# A fitted model's guesses for real and hypothetical materials (not calculations)

ML-r²SCAN+rVV10 gives amorphous Hf67Zn29Sr4 oxide (remark: a learned potential made the glass) a modulus of elasticity of 129 GPa. ML-r²SCAN+rVV10 gives La2O3-Ta2O5-SiO2 glass (molar ratio 74.1:11.1:14.8) (remark: a learned potential made the glass) a modulus of elasticity of 82 GPa. ML-r²SCAN+rVV10 predicts that Hf0.84Mg0.09Al0.07O1.74N0.09 glass (remark: a learned potential made the glass) has a modulus of elasticity of 153 GPa. ML-r²SCAN+rVV10 gives amorphous As18Te50S18Se14 (remark: a learned potential made the glass) a modulus of elasticity of 17.4 GPa.